Surrogate-model predictions

{"formula": "zinc blende CdTe", "case": "K interstitial adjacent to Cd-site Ga", "xc": "surrogate HSE06 hybrid DFT", "binding energy for (Ga(Cd)-K(i))•• formed from Ga(Cd)• + K(i)• (positive means attraction) [eV]": -0.27}
{"formula": "hexagonal GaN", "case": "N vacancy defect adjacent to Ga-site Mg", "xc": "ML-estimated HSE06 hybrid DFT", "binding energy for Fermi energy at mid-gap (positive means attraction) [eV]": 0.95}
{"formula": "HfO2", "sg": "No. 29", "case": "Hf-site W adjacent to Hf-site Sr", "xc": "ML-estimated HSE06 hybrid DFT", "remark": "shallow levels aren't counted", "transition level ε(3-/5-) measured from the VBM [eV]": 5.43}
{"formula": "zinc-blende GaAs", "sg": "F-43m", "case": "Al on Ga's site next to a vacancy of As", "xc": "ML-estimated HSE06 hybrid DFT", "binding energy for Fermi energy at mid-gap (positive means attraction) [eV]": 0.21}
{"formula": "ordered crystalline InGaZnO4", "case": "diffusion of interstitial Mn, net charge +4", "xc": "estimated HSE06 hybrid DFT", "migration barrier [eV]": 1.59}
{"formula": "α-quartz GeO2", "sg": "No. 152", "case": "Ge vacancy defect adjacent to Ge-site Fe", "xc": "estimated HSE06 hybrid DFT", "remark": "shallow levels aren't counted", "transition level ε(2+/+) measured from the VBM [eV]": 0.54}
{"formula": "hexagonal La2O3", "sg": "No. 164", "case": "La vacancy defect adjacent to antisite La on the O sublattice", "xc": "ML-HSE06 hybrid DFT", "remark": "shallow levels aren't counted", "transition level ε(4+/2+) measured from the VBM [eV]": 1.51}
{"formula": "c-BN", "case": "N-site F adjacent to B-site Al", "xc": "ML-HSE06 hybrid DFT", "remark": "shallow levels aren't counted", "transition level ε(0/2-) measured down from the CBM [eV]": 0.54}
{"formula": "β-Si3N4", "case": "C interstitial adjacent to Si-site Hf", "xc": "ML-HSE06 hybrid DFT", "remark": "shallow levels aren't counted", "transition level ε(0/-) measured from the VBM [eV]": 3.24}
{"formula": "HfZrO4", "sg": "Pc", "case": "Lu on Zr's site next to Mn on Hf's site, an ordered alloy", "xc": "surrogate HSE06 hybrid DFT", "remark": "shallow levels aren't counted", "transition level ε(0/-) measured from the VBM [eV]": 1.22}
{"formula": "zircon (ZrSiO4)", "case": "Si-site As adjacent to Si-site Al", "xc": "ML-predicted HSE06 hybrid DFT", "binding energy for neutral defects (positive means attraction) [eV]": 4.88}
{"formula": "B1 MgO", "case": "vanadium interstitial adjacent to Mg-site Sc", "xc": "ML-HSE06 hybrid DFT", "remark": "shallow levels aren't counted", "transition level ε(+/0) measured down from the CBM [eV]": 0.78}